| crystal | space group | method | energy distance to the next-lowest conduction band with the same spin orientation [eV] |
|---|---|---|---|
| AmNpBr6 | R-3 | ML-r2SCAN+rVV10 | 0.2 |